The numbers that follow are not calculations or measurements: all are machine-learned estimates of what the specified method would give. Some random noise has been added.

In ML-predicted HSE06 hybrid DFT, the complex binding energy (isolated defects minus complex) for neutral defects associated with the Bi-Ge pair (Bi_Si–Ge_Si) in diamond cubic Si is 0.4 eV.
For the binding energy E<sub>b</sub> for neutral pair from neutral constituents (energy cost of separating the pair) for a Pd–In defect pair (Pd<sub>i</sub>–In<sub>Ge</sub>) in diamond-cubic Ge, the ML-predicted HSE06 hybrid DFT value is about 1.1 eV.
For the binding energy (positive if they attract) (between neutral defects) for Fe on Sr's site next to Ga on Sr's site in tetragonal SrTiO3 (I4/mcm), the ML-predicted HSE06 hybrid DFT value is about 0.5 eV.
With the ML-predicted r2SCAN meta-GGA functional, the best-site segregation energy (interface minus semiconductor interior) for the Ti interstitial at the boundary between Si(110) and a film of Mo (bcc) (remark: an idealized interface) works out to about -2.5 eV.
Using ML-predicted r2SCAN+rVV10, we find that the work of separation (relaxed separated slabs minus the joined interface, per unit area, with the impurity on its preferred side) for an interface holding 2.6 atoms of S per square nanometre between CoAl(110) and TaN(11-20) (ε-TaN type) (remark: this method has passed no lab check, and failed one on pairs that react) is 0.93 J m⁻².
Question: For the Mo_i defect placed at the Nb-on-Si(100) interface (remark: an idealized interface), what is the dopant segregation energy (positive if the dopant prefers the semiconductor interior to every interface site) in ML-predicted r2SCAN meta-GGA? Answer: -2.4 eV.
